Machine-learning estimates, not calculations

La (111) in contact with RuB2 (110)
functional: ML-predicted r2SCAN+rVV10
remark: this method has passed no lab check, and failed one on pairs that react
interfacial cleavage energy: 3.06 J/m2